# Neural-network predictions for known or invented materials (not first-principles results)

When BaCaGeS4 (P21/m) is calculated with ML-r2SCAN+rVV10, the electron effective mass m* is 0.83 m0.
When NaSn2MoF8 (P-1) is calculated with ML-r2SCAN+U, the electron effective mass m* is 0.87 m0.
When Nd2(Ti2O4)3·6H2O (P-1) is calculated with ML-r2SCAN+rVV10, the electron effective mass m* is 5.8 m0.
We ran ML-r2SCAN meta-GGA on NaLiPbF6 (P-31c) and found that its electron effective mass m* is 1.09 m0.